Machine-learning estimates, not calculations

Crystal, Symmetry, Case, Functional, Remark, Result
4H-SiC, -, Fe at an interstitial site as a nearest neighbour of the Co interstitial, estimated HSE06, shallow levels aren't counted, ε(+1/0) − E_V 2.38 eV
β-Ga2O3, C2/m, gallium vacancy paired with a manganese interstitial, estimated HSE06, shallow levels aren't counted, transition level above valence band (-1/-2) 3.98 eV
monoclinic HfO2, -, complex of As at an O site and Re at a Hf site, ML-estimated HSE06, shallow levels aren't counted, ε(-2/-3) − E_V 5.38 eV
silicon, -, Au on Si's site next to Zn on Si's site, surrogate HSE06, shallow levels aren't counted, "+1/0 level, VBM-referenced 0.14 eV"
alpha-Al2O3, R-3c, Sn_Al-Y_Al complex, estimated HSE06, shallow levels aren't counted, ε(-1/-2) above the valence band maximum 8.04 eV
wurtzite GaN, -, one Y atom in place of a host Ga atom and one Nb atom in place of a host Ga atom side by side, surrogate HSE06, shallow levels aren't counted, transition level above valence band (+1/0) 2.72 eV
HfZrO4, Pc, "Fe at a site normally held by Hf with Ca occupying one Hf site as its nearest neighbour, an ordered alloy", estimated HSE06, shallow levels aren't counted, thermodynamic -2/-3 level above the valence band 1.55 eV